Estimates from a network trained on simulations for real and hypothetical materials (not calculations):

ML-r²SCAN+rVV10 with HSE06 band edges predicts that a Mo (110) contact to 1L BiOCl (remark: this method failed a lab check) has an n-SBH of -0.43 eV.
ML-r²SCAN+rVV10 with HSE06 band edges gives a Cu (100) contact to 1L phosphorene (remark: this method failed a lab check) an n-SBH of 0.42 eV.
ML-r²SCAN+rVV10 with HSE06 band edges gives a Sb (01-12) contact to 1L MoSSe (S side down) (remark: this method failed a lab check) an n-SBH of 0.24 eV.
ML-r²SCAN+rVV10 with HSE06 band edges gives a Ru (10-11) contact to 1L Sb2Te3 (remark: this method failed a lab check) an n-SBH of -0.17 eV.
ML-r²SCAN+rVV10 with HSE06 band edges gives a Cu (100) contact to 1L Bi2Se3 (remark: this method failed a lab check) an n-SBH of -0.80 eV.
ML-r²SCAN+rVV10 with HSE06 band edges predicts that monolayer phosphorene on ZrTe2 (remark: this method failed a lab check) has an n-SBH of 1.08 eV.
ML-r²SCAN+rVV10 with HSE06 band edges predicts that monolayer GaS on TaN(100) (remark: this method failed a lab check) has an n-SBH of 0.68 eV.
ML-r²SCAN+rVV10 with HSE06 band edges gives a HfSiS contact to 1L PbI2 (remark: this method failed a lab check) an n-SBH of 0.48 eV.
ML-r²SCAN+rVV10 with HSE06 band edges predicts that monolayer TiS3 on Re(0001) (remark: this method failed a lab check) has an n-SBH of 0.02 eV.
ML-r²SCAN+rVV10 with HSE06 band edges gives monolayer SnS2 on Rh(111) (remark: this method failed a lab check) an n-SBH of 0.43 eV.
ML-r²SCAN+rVV10 with HSE06 band edges predicts that a TaSe2 contact to 1L PbI2 (remark: this method failed a lab check) has an n-SBH of 1.36 eV.
ML-r²SCAN+rVV10 with HSE06 band edges predicts that a Mg (10-10) contact to 1L PtS2 (remark: this method failed a lab check) has an n-SBH of 1.13 eV.